Surrogate-model predictions

We ran surrogate HSE06 on I occupying one O site with substitutional Al on the Ga site as its nearest neighbour in β-Ga2O3 and found that its neutral-state association energy is 0.03 eV. We ran estimated HSE06 on a vacancy of O next to interstitial Ni in cuprite Cu2O and found that its energy gain upon v_O(0) + Ni_i(0) → v_O–Ni_i(0) is 0.47 eV. We ran ML-HSE06 on Lu on Si's site next to Pd on Si's site in silicon and found that its charge-neutral pair binding energy is 1.27 eV. We ran ML-predicted HSE06 on the 1NN complex of Se on the S sublattice with an extra Be atom between lattice sites in 2H-MoS2 and found that its binding energy of the complex formed via Se_S(0) + Be_i(+1) → Se_S–Be_i(+1) is -0.05 eV.